Output of a DFT surrogate:

MoPt2Si3 on InAlAs2(001) by ML-DFT (r2SCAN) -> interface energy E_int 0.81 J m-2
RhPb/InGaP2 (110) metal-semiconductor junction by ML-DFT (r2SCAN) -> interface energy E_int 0.28 J m-2
MoNi4/CdZnTe2 (110) metal-semiconductor junction by ML-DFT (r2SCAN) -> interface energy E_int 1.18 J m-2
erbium monosilicide/germanium (001) metal-semiconductor junction by ML-DFT (r2SCAN) -> interface energy E_int 0.17 J m-2